Learned estimates of DFT results for possibly hypothetical materials (not simulated directly).

We ran ML-r²SCAN on NiY2 intermetallic [I4/mcm] and found that its resistivity times mean free path along worst axis is 21.4 ×10⁻¹⁶ Ω m².
When Zn2Sn5 [P4/mbm] is calculated with ML-r²SCAN, the resistivity times mean free path along worst axis is 10.8 ×10⁻¹⁶ Ω m².